At the ML-DFT-r2SCAN level, melt-quenched amorphous As41Se41Si18 (remark: a learned potential made the glass) shows a static dielectric constant of 9.
At the ML-DFT-r2SCAN level, melt-quenched amorphous In0.81Ga0.16Ta0.03O1.53 (remark: a learned potential made the glass) shows a static dielectric constant of 16.
According to ML-DFT-r2SCAN, amorphous Te46La34Si20 oxide (remark: a learned potential made the glass) has a static dielectric constant of 16.
According to ML-DFT-r2SCAN, melt-quenched amorphous Al0.36Zr0.26Hf0.23W0.15O1.97 (remark: a learned potential made the glass) has a static dielectric constant of 15.
According to ML-DFT-r2SCAN, melt-quenched amorphous As28Ca45Ge27 (remark: a learned potential made the glass) has a static dielectric constant of 16.
According to ML-DFT-r2SCAN, amorphous Sb25La46Te29 (remark: a learned potential made the glass) has a static dielectric constant of 24.
At the ML-DFT-r2SCAN level, melt-quenched amorphous Si0.38B0.35Sr0.23Al0.04O1.575 (remark: a learned potential made the glass) shows a static dielectric constant of 6.3.
According to ML-DFT-r2SCAN, amorphous Hf37Zr36W27 oxide (remark: a learned potential made the glass) has a static dielectric constant of 17.